Estimates from a network trained on simulations (not first-principles results).

formula  symmetry  system  functional  antisite pair formation energy (nearby sites) [eV]
Mg<sub>3</sub>Si<sub>2</sub>Sn<sub>2</sub>GeSe<sub>9</sub>  Pm  one tin and one selenium atom with their lattice sites swapped, charge: 0  ML-r2SCAN+rVV10  3.29
U<sub>15</sub>Al<sub>13</sub>Ni<sub>6</sub>Ru<sub>2</sub> intermetallic  P-62m  one aluminum and one nickel atom with their lattice sites swapped, charge: 0  ML-r2SCAN  0.60
tantalum titanium nitride TaTi<sub>3</sub>N<sub>4</sub>  Pm-3m  one tantalum and one titanium atom with their lattice sites swapped, charge: 0  ML-r2SCAN  -0.14
cobalt manganese oxide CoMnO<sub>2</sub>  R-3m  one cobalt and one manganese atom with their lattice sites swapped, charge: 0  ML-r2SCAN+U  0.46
yttrium manganese aluminum sulfide YMnAlS<sub>4</sub>  Imma  one yttrium and one manganese atom with their lattice sites swapped, charge: 0  ML-r2SCAN  -0.04
Mg<sub>4</sub>P<sub>6</sub>N<sub>12</sub>O  I-43m  one nitrogen and one oxygen atom with their lattice sites swapped, charge: 0  ML-r2SCAN  1.33
La<sub>2</sub>Cu(CrO<sub>4</sub>)<sub>2</sub>(TeO<sub>3</sub>)<sub>2</sub>  P-1  one tellurium and one lanthanum atom with their lattice sites swapped, charge: 0  ML-r2SCAN  2.47
Na<sub>2</sub>OSr<sub>2</sub>  Pm  one strontium and one oxygen atom with their lattice sites swapped, charge: 0  ML-r2SCAN  4.72
HfTaPd<sub>4</sub> intermetallic  P2<sub>1</sub>/c  one hafnium and one tantalum atom with their lattice sites swapped, charge: 0  ML-r2SCAN  -0.08
Ra2NF  R-3m  F and N on each other's sites, charge: 0  ML-r2SCAN  0.73
sodium iron nitride NaFe<sub>4</sub>N<sub>4</sub>  R-3m  one iron and one sodium atom with their lattice sites swapped, charge: 0  ML-r2SCAN  2.72
TiPd<sub>3</sub> intermetallic  P6<sub>3</sub>/mmc  one palladium and one titanium atom with their lattice sites swapped, charge: 0  ML-r2SCAN  1.53
PdGa3  P42/mnm  Ga and Pd on each other's sites, charge: 0  ML-r2SCAN  1.00
CdPd2Te6  Pbca  Te and Cd on each other's sites, charge: 0  ML-r2SCAN  1.28
Ru<sub>2</sub>CoGa intermetallic  Imm2  one cobalt and one gallium atom with their lattice sites swapped, charge: 0  ML-r2SCAN  -0.01
LaSb3O9  P21/m  La and Sb on each other's sites, charge: 0  ML-r2SCAN  4.19
calcium copper fluoride Ca<sub>2</sub>Cu<sub>5</sub>F<sub>14</sub>  C2/c  one calcium and one copper atom with their lattice sites swapped, charge: 0  ML-r2SCAN  1.29
TiGeTe6  C2/m  Ge and Ti on each other's sites, charge: 0  ML-r2SCAN+rVV10  1.02
InB<sub>4</sub>Sb<sub>5</sub>  Imm2  one boron and one indium atom with their lattice sites swapped, charge: 0  ML-r2SCAN+rVV10  1.36
Pr6HfO12  R-3  Hf and Pr on each other's sites, charge: 0  ML-r2SCAN  0.39
Y<sub>2</sub>Cu(SeO<sub>4</sub>)<sub>2</sub>(TeO<sub>3</sub>)<sub>2</sub>  P-1  one tellurium and one yttrium atom with their lattice sites swapped, charge: 0  ML-r2SCAN  2.25
manganese(II) orthosilicate  I-42d  one silicon and one manganese atom with their lattice sites swapped, charge: 0  ML-r2SCAN  3.69
La<sub>4</sub>Mg<sub>3</sub>Al intermetallic  P4/mmm  one lanthanum and one aluminum atom with their lattice sites swapped, charge: 0  ML-r2SCAN  1.24
FePd<sub>3</sub> intermetallic  Pm-3m  one iron and one palladium atom with their lattice sites swapped, charge: 0  ML-r2SCAN  0.45